formula	space group	case	theory	remark	result
monoclinic V₂O₅	P2₁/m, monoclinic	neutral O monovacancy, μ_O at the O-rich limit	ML-r2SCAN+rVV10	-	defect formation enthalpy ΔHf 1.89 eV
crystalline Be₃Ta–a-HfO₂ interface	-	-	ML-r²SCAN	a learned potential made the glass	unrelaxed work of separation 3.40 J/m²
Si-Al-Ta-O glass (cation ratio Si:Al:Ta = 36:35:29)	-	-	ML-r²SCAN	a learned potential made the glass	energy of formation (E_form) -2.98 eV atom⁻¹
Zr3Ir2Si3	Cmcm	(010) surface	ML-r²SCAN	-	γ_surf 1.85 J/m²
monoclinic AgLaFeMoO₆	P2₁, monoclinic	-	ML-r2SCAN+U	-	electron effective mass m* 5.3 m_0
monoclinic C₁₃H₂₄N₂O	P2/c, monoclinic	-	ML-r2SCAN+rVV10	-	electron effective mass m* 4.3 m_0
lithiowodginite (LiTa₃O₈)	-	F substituting for O	ML-r2SCAN with HSE06 band edges	further charges may be stable	donor level (0/+) above Ev 4.61 eV
monoclinic Tc₂TeP₄I₃Br₅	P2₁/m, monoclinic	-	ML-r2SCAN+rVV10	without LO-TO splitting	maximum zone-center phonon frequency (no LO-TO splitting) 529 cm^-1
amorphous SiO2/HfO2 with an oxide layer of 75% C and 25% P	-	-	ML-r²SCAN	a learned potential made the glass; this method failed a lab check; the HfO2 is largely crystalline	ΔVt -0.629 V
amorphous Sr55Si32La13 oxynitride with 23% N	-	-	an ML model of a learned potential	-	mass density ρm 4.28 g/cm^3
Zr4InAl	C2/m	(100) surface	ML-r²SCAN	-	WF 3.90 eV
monoclinic KAg₅F₆	C2/m, monoclinic	-	ML-r²SCAN	-	hole mass 2.87 m_0
Se-As-Ag glass (26 at.% As and 22 at.% Ag, balance Se)	-	-	ML-r2SCAN+rVV10	a learned potential made the glass	formation energy relative to the pure elements -0.02 eV atom⁻¹
monoclinic Cu₂RuO₄	P2/m, monoclinic	Ru–Cu exchange defect, charge: 0	ML-r²SCAN	-	formation energy of a close antisite pair 1.40 eV
trigonal ordered In₀.₅Ga₀.₅Ag₂BSe₄	P3m1, trigonal	-	ML-r²SCAN	-	average LTC at 300 K excluding isotope scattering, from r2SCAN Boltzmann transport calculations 0.54 W m⁻¹ K⁻¹
monoclinic Co₈Ir₂Pt	C2/m, monoclinic	-	ML-HSE	-	estimated bandgap 0.00 eV
AlGaN (50% Al)/In₀.₃₁₂₅Al₀.₄₃₇₅Ga₀.₂₅N (substrate: GaN(0001))	-	-	ML-HSE06+SOC	this method failed a lab check	VBO (Al₀.₅Ga₀.₅N relative to In₀.₃₁₂₅Al₀.₄₃₇₅Ga₀.₂₅N) -0.42 eV
tetragonal ordered InSb₀.₅As₀.₅	P-4m2, tetragonal	neutral As monovacancy, μ_As at the As-rich limit	ML-r2SCAN+rVV10	-	defect formation enthalpy ΔHf 2.60 eV
Ni3Pb on amorphous SiO2	-	-	ML-r²SCAN	a learned potential made the glass; this method failed a lab check	Φm,eff 4.12 eV
Sn(100)/corundum-type In₂O₃(11−20) stack	-	-	ML-r2SCAN+rVV10 with HSE06 band edges	-	barrier height ΦBn -0.65 eV
hexagonal Ta₃Zn₆Co₂₁Ni₂Pd₂	P-6, hexagonal	-	ML-r²SCAN	-	estimated bandgap 0.00 eV
orthorhombic Rb₂S₃	Cmc2₁, orthorhombic	Rb monovacancy, in the growth limit that most favours this defect	ML-r2SCAN+rVV10 with HSE06 band edges	further charges may be stable	defect formation energy at mid-gap 0.53 eV
Ta₂C(0001) (P-3m1)/RbYS₂(0001) (R-3m)	-	-	ML-r2SCAN+rVV10 with HSE06 band edges	this method failed a lab check	barrier height ΦBn 3.00 eV
AlAs0.0625Sb0.9375/In0.0625Al0.9375As0.5625P0.4375 on InP(001)	-	-	ML-HSE06+SOC	this method failed a lab check	CBO (In₀.₀₆₂₅Al₀.₉₃₇₅As₀.₅₆₂₅P₀.₄₃₇₅ relative to AlAs₀.₀₆₂₅Sb₀.₉₃₇₅) -0.40 eV
hexagonal Ba₃Y₄Ge₃S₃₉	P6₃mc, hexagonal	-	ML-r²SCAN	-	G 11.5 GPa
cubic Sr₆Sn₂N	Fm-3m, cubic	neutral N monovacancy, μ_N at the N-rich limit	ML-r²SCAN	-	defect formation enthalpy ΔHf 2.81 eV
largely disordered Ta₃Pt–a-ZrO₂ interface, interfacial oxygen 2 nm⁻²	-	-	ML-r²SCAN	a learned potential made the glass; this method failed a lab check	Φm,eff 3.84 eV
largely disordered La3Hf on amorphous ZrO2	-	-	ML-r²SCAN	a learned potential made the glass; this method failed a lab check	Φm,eff 3.51 eV
monoclinic Zn₆Se₅S	C2/m, monoclinic	-	ML-r²SCAN	-	low-frequency dielectric constant 25.5
BaCaAsI	R3m	-	ML-r2SCAN+rVV10	-	electron effective mass m* 0.47 m_0
orthorhombic Cu₂BeGeS₄	Pmn2₁, orthorhombic	Cr substituting for Be	ML-r2SCAN with HSE06 band edges	further charges may be stable	acceptor level (-/0) above Ev 1.41 eV
orthorhombic NaCa₂GaF₈	Cmmm, orthorhombic	-	ML-r²SCAN	-	electron effective mass m* 0.65 m_0